Y2O3AuGe4 (P-4m2) by ML-r²SCAN → states at Fermi level 0.163 per eV per atom
CaMg5AgAs6Pd18Au4 (R-3m) by ML-r²SCAN → elastic constant (C33) 187 GPa